Within ML-r²SCAN, FrRb3Cd4F12 (space group Pmm2) is found to have a formation energy per atom of -2.7 eV atom⁻¹.
Within ML-r²SCAN, HoPt8 (space group I4/mmm) is found to have a plasma frequency of 5.5 eV.
CaCd3F8 (space group Pm-3m) was studied in ML-r²SCAN, where its electron effective mass equals 0.5 m_e.
The (110) surface plane of Hg2TeI3 (space group P21/c) (from the bulk band edges) was studied in ML-HSE06, where its ionization energy equals 6.4 eV.
Ti2Cu9Ge3W4 (space group C222) was studied in ML-r²SCAN, where its average linear thermal expansivity at T = 300 K equals 10 ppm/K.
Within ML-r2SCAN with HSE06 band edges, a V_Na center in NaLi4NbO5 (space group P-1) (remark: further charges may be stable) is found to have a (0/1-) CTL above the VBM of 1.2 eV.
Within ML-GGA-PBEsol, the (10-10) surface plane of InTi2TaN4 (space group P63/mmc) is found to have a γ_surf of 1.5 J m-2.
HfSnO4 (space group I-4m2) was studied in ML-r²SCAN, where its low-frequency dielectric constant equals 11.
Within ML-r2SCAN+rVV10, Ba2Ga5Ag3Se4S7 (space group P1) (T = 300 K) is found to have a lattice thermal conductivity without isotope scattering of 0.5 W/m-K.
A neutral Zr vacancy in Zr5Bi3N (space group P63/mcm) (Zr-rich) was studied in ML-r²SCAN, where its defect formation energy equals 0.8 eV.
Within ML-r2SCAN+rVV10, the (01-1) surface plane of YSn3BTe3Se (space group P-1) is found to have an ionization energy of 4.7 eV.
Within ML-r2SCAN+U, RbU3O9 (space group Cmmm) is found to have a modulus of rigidity of 48 GPa.
Within ML-r2SCAN+rVV10, two-layer MgAsSe3 (remark: this method failed a lab check) is found to have a work of adhesion of 0.24 J m-2.
amorphous Si63Ti37 oxynitride with 38% N was studied in an ML model of a learned potential, where its mass density ρm equals 3.2 g/cm^3.
Al2V25Ga6Sn2Au9 (space group P21/c) was studied in ML-r²SCAN, where its plasma frequency equals 1.6 eV.
Within ML-HSE06, Ba2Mg3O5 (space group Pmmn) (remark: without LO-TO splitting) is found to have a maximum zone-center phonon frequency (no LO-TO splitting) of 632 1/cm.